Machine-learning estimates, not calculations

1. m-HfO2, Na_Hf-W_Hf complex: surrogate HSE complex binding energy for Na_Hf× + W_Hf•• → (Na_Hf–W_Hf)•• (energy cost of separating the pair) 0.31 eV